Estimates only: a machine-learned model predicted what each named method would give, and no value below is a calculation or measurement. Some random noise has been added.

For Sn at a site normally held by Ge at the buried interface of V3Si-covered Ge(001) (remark: an idealized interface), we find the ML-predicted r2SCAN segregation energy to be -0.85 eV.
For the HfSi (FeB type)/SiGe(110) interface with interstitial Au (remark: an idealized interface), we find the ML-predicted r2SCAN segregation energy (dopant energy at the best interface site minus that inside the semiconductor) to be -2.62 eV.
For the CoSi2/Si(111) heterointerface hosting interstitial N (remark: an idealized interface), we find the ML-predicted r2SCAN dopant segregation energy (best interface site relative to the semiconductor interior, negative if the interface is preferred) to be -1.4 eV.
For the amorphous Ga0.9Al0.1O1.5/Si(001) heterointerface hosting substitutional Be on the Si site (remark: an idealized interface; a learned potential made the glass), we find the ML-predicted r2SCAN interface segregation energy (referenced to the dopant inside the semiconductor, negative if the best interface site attracts it) to be about -0.6 eV.
The ML-predicted r2SCAN segregation energy (energy change on moving the dopant from inside the semiconductor to its most stable interface site) for the N_Si substitutional defect at the interface that Si(111) forms with Y3Ge5 (AlB2 type with ordered vacancies) (remark: an idealized interface) is -0.4 eV.
Note on the K/Si(111) heterointerface hosting the Au interstitial (remark: an idealized interface): bulk-to-interface segregation energy with ML-predicted r2SCAN is -3.6 eV.
